Estimated by a model fitted to DFT

Calculations on Mg on Hf's site next to interstitial Mn in monoclinic HfO2 with ML-predicted HSE06 yield a pair binding energy (Mg_Hf(-2) + Mn_i(+4) → Mg_Hf–Mn_i(+2)) of 3.23 eV.